Surrogate-model predictions

rutile GeO2 [P42/mnm], Al–Si complex (Al_Ge–Si_Ge) by surrogate HSE (remark: shallow levels aren't counted) -> (0/-) charge transition level above the VBM 0.38 eV